Machine-learning estimates, not calculations

1. diamond cubic Si, complex formed by P at a substitutional site and Ag at a substitutional site: ML-estimated HSE06 binding energy (positive if they attract) (Ag_Si(-1) + P_Si(+1) → Ag_Si–P_Si(0)) 1.16 eV
2. monoclinic HfO2 (space group P2_1/c, #14), complex formed by N in an interstitial position and Ba at the Hf position: estimated HSE06 binding energy (positive if they attract) (Ba_Hf(-2) + N_i(+2) → Ba_Hf–N_i(0)) 1.86 eV
3. tetragonal ZrO2 (space group P4_2/nmc, #137), vacancy-assisted diffusion of substitutional Be on Zr sites, tetragonal, net charge -6: surrogate HSE06 migration barrier 2.23 eV